# Machine-learning estimates (not first-principles results)

[ML-HSE06 on a learned potential's paths] Ca2Ge7O16 (#117), calcium vacancy hopping, ion charge: 2, path: the easiest: migration barrier = 1.33 eV